Estimated by a model fitted to DFT

We ran ML-r2SCAN+rVV10 on Fd-3m LaRu2(110) on Pnma ZrPtGe(100) and found that its work of separation is 4.04 J/m².

We ran ML-r2SCAN+rVV10 on cubic ZrN(100) on top of hexagonal Zr3Al3C5(0001) and found that its work of separation is 1.92 J/m².

We ran ML-r2SCAN+rVV10 on I4/mmm Pr2O2Te(101) on R-3m RbYS2(11-20) and found that its work of separation is 0.79 J/m².

When Ni(111) bonded to MgTiO3(10−14) (ilmenite type) is calculated with ML-r2SCAN+rVV10 (remark: this method failed a lab check: a work of adhesion's change between two substrates), the work of separation is 1.28 J/m².

When P4/nmm PaAs2(001) on Pnma Cr3C2(001) is calculated with ML-r2SCAN+rVV10, the work of separation is 3.19 J/m².

When orthorhombic TlF3(010) on top of trigonal Sm2O2S(01-11) is calculated with ML-r2SCAN+rVV10, the work of separation is 1.81 J/m².

When hexagonal Nb3Te4(10-10) on top of cubic Nb3Sn(100) is calculated with ML-r2SCAN+rVV10, the work of separation is 2.06 J/m².

When tetragonal TiAl(101) on top of hexagonal MgMoN2(0001) is calculated with ML-r2SCAN+rVV10 (remark: this method failed a lab check: work of separation), the work of separation is 2.16 J/m².

When tetragonal Ta2Ni(110) on top of rhombohedral RbLaS2(0001) is calculated with ML-r2SCAN+rVV10 (remark: this method failed a lab check: work of separation), the work of separation is 0.41 J/m².

When rhombohedral RbYS2(11-20) on top of rhombohedral Sb2Te3(0001) is calculated with ML-r2SCAN+rVV10, the work of separation is 0.33 J/m².

We ran ML-r2SCAN+rVV10 on cubic Pd3Sn(100) on top of cubic Ti3AlC(100) and found that its work of separation is 4.86 J/m².

We ran ML-r2SCAN+rVV10 on tetragonal Pt3Ge(112) on top of hexagonal Nb4AlC3(0001) and found that its work of separation is 4.77 J/m².

We ran ML-r2SCAN+rVV10 on tetragonal V5Si3(101) on top of trigonal SrSb2O6(11-20) (remark: this method failed a lab check: work of separation) and found that its work of separation is 3.39 J/m².

When tetragonal CuAlSe2(101) on top of rhombohedral YOF(01-12) is calculated with ML-r2SCAN+rVV10, the work of separation is 0.85 J/m².

When tetragonal V3B2(100) on top of tetragonal CuBSe2(110) is calculated with ML-r2SCAN+rVV10 (remark: this method failed a lab check: work of separation), the work of separation is 2.99 J/m².

When hexagonal Hf2S(10-12) on top of tetragonal Na4OI2(001) is calculated with ML-r2SCAN+rVV10 (remark: this method failed a lab check: work of separation), the work of separation is 0.52 J/m².